Estimates, from a fitted model

Columns: ML-estimated volume resistivity [μΩ·cm]; ML-estimated modulus of rigidity [GPa]
GeNiSn (Pnma, no. 62) | 20.8 44.0
intermetallic NbInAu | 62 55
intermetallic MgV6Bi6 | 243 36.2
intermetallic RuHg3 | 73 30.8
Zr3Br2Si3 | 54 47.8
intermetallic LuAlAu | 46.3 45.9
Pr5Sn11Ni6 | 52 38.0
KMn8AlSi15 | 181 89
intermetallic YSc3 | 79 28.7
aluminum nitride Al50N2 | 8.9 34.3
osmium calcium tin antimonide Os1.85Ca1.15Sn0.75Sb0.25 | 338 53
intermetallic Gd0.98Y0.02 | 145 22.1
intermetallic CeRhGd5 | 201 19.0
Ge5Ni5V2 | 149 66
NbC0.9447I0.0193 | 49.5 190
aluminum osmium germanide Al3Os2Ge (Fd-3m, no. 227) | 104 100
Bi0.96Sb0.04 | 94 12.9
intermetallic ZrAlPt | 128 63
CePr2Pb (I4/mmm) | 149 20.8
intermetallic Y3Cu | 133 16.3
titanium rhodium boride Ti2RhB2 | 38.6 156
GdIr2B2C | 69 85
intermetallic AgFe2Al9 | 101 61
TaV0.6Ge0.4Ga | 88 94